Output of a DFT surrogate for known or invented materials (not first-principles results)

We ran ML-r²SCAN on tetragonal CsCo2As2 (I4/mmm) and found that its elastic constant (C33) is 70 GPa.
We ran ML-r²SCAN+U on tetragonal Ca3Sc3Te4Rh2O24 (I-4) and found that its elastic constant (C33) is 204 GPa.
We ran ML-r²SCAN on tetragonal La5MnMg4 (P4/mmm) and found that its elastic constant (C33) is 44 GPa.
When tetragonal SrHf2Pt9 (P4/mmm) is calculated with ML-r²SCAN, the elastic constant (C33) is 279 GPa.
We ran ML-r²SCAN on monoclinic Ag5(ClF4)2F4 (Pc) and found that its elastic constant (C33) is 45 GPa.
We ran ML-r²SCAN on monoclinic MnPtCu4 (C2/m) and found that its elastic constant (C33) is 253 GPa.
When orthorhombic Zr4ZnN3 (Fddd) is calculated with ML-r²SCAN, the elastic constant (C33) is 320 GPa.
We ran ML-r²SCAN on trigonal SrGeY2P2 (P-3m1) and found that its elastic constant (C33) is 115 GPa.
When tetragonal MgAgSb2PbW3 (I4/mmm) is calculated with ML-r²SCAN, the elastic constant (C33) is 110 GPa.
We ran ML-r²SCAN+rVV10 on monoclinic CuOF2 (C2/m) and found that its elastic constant (C33) is 33 GPa.
We ran ML-r²SCAN on BaSr2In2F12 (P-1) and found that its elastic constant (C33) is 104 GPa.
When La2Ag2In3 (C2/m) is calculated with ML-r²SCAN, the elastic constant (C33) is 96 GPa.